Surrogate-model predictions

compound	case	method	energy gain upon N_O(-1) + P_Hf(+1) → N_O–P_Hf(0) [eV]
ferroelectric orthorhombic HfO2	N on O's site next to P on Hf's site	surrogate HSE06	1.08